{"formula": "Y2CsF7", "sg": "Cmmm", "xc": "ML-r2SCAN+rVV10", "rigidity modulus [GPa]": 32}
{"formula": "shcherbinaite-structured V2O5(001) with a Cu(001) overlayer", "xc": "ML-r2SCAN+rVV10 with HSE06 band edges", "n-type Schottky barrier height [eV]": 0.5}
{"formula": "SiSe2O8", "sg": "P-1", "xc": "ML-HSE06", "formation enthalpy [eV atom⁻¹]": -1.0}
{"formula": "Y6ScIn3", "sg": "P21/m", "case": "(110) surface", "xc": "ML-r2SCAN", "electron work function [eV]": 3.4}
{"formula": "AlSr2GeN", "sg": "P2_1/m", "case": "N(Ge), growth conditions most conducive to defect formation", "xc": "ML-r2SCAN+rVV10 with HSE06 band edges", "remark": "further charges may be stable", "formation energy (E_F = E_g/2) [eV]": 2.5}
{"formula": "bilayer AuAgCl4", "xc": "ML-r2SCAN+rVV10", "remark": "this method failed a lab check", "work of adhesion (W_ad) [J m-2]": 0.23}
{"formula": "Mo2Ta2O11", "sg": "C2/m", "case": "(40-1)-oriented surface", "xc": "ML-r2SCAN", "specific surface energy [J m-2]": 0.6}
{"formula": "AuSn on AlN(0001)", "xc": "ML-r2SCAN with HSE06 band edges", "remark": "this method failed a lab check", "n-type Schottky barrier height [eV]": 2.3}
{"formula": "Ga8Al7SbS22", "sg": "P4/mmm", "xc": "ML-HSE06, on the structure from r2SCAN+rVV10", "ε_∞ (HSE06)": 5.7}
{"formula": "Cs4AgNi2AuO8", "sg": "C2/c", "xc": "ML-r2SCAN+U", "formation enthalpy [eV atom⁻¹]": -1.1}
{"formula": "AgNb0.75Sb0.25O3/Ba0.5Ca0.5Sn0.75Ti0.25O3 on SrTiO3(001)", "xc": "an ML model of a dielectric-dependent hybrid with spin–orbit coupling", "remark": "this method failed a lab check", "hole barrier from the first layer into the second layer [eV]": 1.1}
{"formula": "GeSnTe3", "sg": "C2", "xc": "ML-HSE06", "formation enthalpy [eV atom⁻¹]": -0.1}
{"formula": "CuHf2As3", "sg": "P-4m2", "xc": "ML-r2SCAN", "Drude plasma frequency [eV]": 4.4}
{"formula": "a-Si0.66Ta0.27Sc0.07O2.1", "xc": "an ML model of a learned potential", "dens. [g/cm³]": 3.6}
{"formula": "AuLi2BiS4", "sg": "I-4", "xc": "ML-HSE06", "estimated energy band gap [eV]": 1.2}
{"formula": "WSn4Ta7Zr4", "sg": "Cmcm", "xc": "ML-r2SCAN", "rigidity modulus [GPa]": 48}